body-centered tetragonal In(101)/zinc-blende AlSb(110) contact / ML-r2SCAN+rVV10 with HSE06 band edges (remark: this method failed a lab check) / hole Schottky barrier 0.49 eV